Provenance: each value below was estimated by a machine-learned model emulating the named method, and none was calculated or measured. Some random noise has been added.

If you need the pair binding energy (neutral charge states, negative if unbound) for the nearest-neighbour configuration of one O atom in an interstitial position and Mg on the Ge sublattice in Ge (Fd-3m), estimated HSE06 gives about 1.21 eV.
For reference, the estimated HSE06 interstitial binding energy (relative to the existing neutral cluster and a distant neutral interstitial, positive if bound) for an extra N atom between lattice sites attached to the vacancy-dopant cluster Te3V in Si is 2.0 eV.
If estimated HSE06 is used for the nearest-neighbour pair of interstitial Ta and interstitial Fe in SiGe, ordered as zinc blende (the real alloy is random), the resulting pair binding energy (energy of the isolated neutral defects minus that of the neutral pair) is about 1.22 eV.
Note that the estimated HSE06 stepwise interstitial binding energy for an extra Ni atom between lattice sites bound to the vacancy-dopant cluster SbV in Ge (remark: all defects neutral) is 3.2 eV.
Next is Si containing an extra Mn atom between lattice sites attached to a vacancy decorated with four C on adjacent substitutional sites, where estimated HSE06 puts the trap binding energy (last interstitial only, all species neutral, positive if trapped) at 1.46 eV.
